Estimated by a model fitted to DFT

| formula | method | remark | work of separation [J/m²] |
|---|---|---|---|
| Pmmn RuB2(100) on P6222 TaGe2(10-11) | surrogate r2SCAN+rVV10 | - | 2.9 |
| tetragonal FePt (100) on a cubic Nb3Au (100) substrate | surrogate r2SCAN+rVV10 | - | 4.63 |
| hexagonal Sr (0001) on a tetragonal Sr4P2O (101) substrate | surrogate r2SCAN+rVV10 | this method failed a lab check: work of separation | 0.68 |
| P42/mnm MgF2(101) on P42/mnm ZnF2(101) | surrogate r2SCAN+rVV10 | - | 1.83 |
| hexagonal PtSn (10-10) on a trigonal Se (10-10) substrate | surrogate r2SCAN+rVV10 | this method failed a lab check: work of separation | 0.67 |
| cubic Ca (100) on a cubic MgPd (111) substrate | surrogate r2SCAN+rVV10 | - | 2.47 |
| I4/m Ta4N5(001) on P4/nmm ZrSiS(001) | surrogate r2SCAN+rVV10 | - | 1.44 |
| hexagonal Ti2InN (10-10) on an orthorhombic W2C (101) substrate | surrogate r2SCAN+rVV10 | - | 2.57 |
| cubic Fe4N (111) on a hexagonal Ti2AlC (0001) substrate | surrogate r2SCAN+rVV10 | - | 5.25 |
| cubic YbIn (110) on a trigonal Ta2C (0001) substrate | surrogate r2SCAN+rVV10 | - | 3.02 |
| R-3c Ni3C(10-14) on Im-3m V(100) | surrogate r2SCAN+rVV10 | - | 5.95 |
| tetragonal Ni3P (110) on a rhombohedral Bi4Se3 (0001) substrate | surrogate r2SCAN+rVV10 | - | 1 |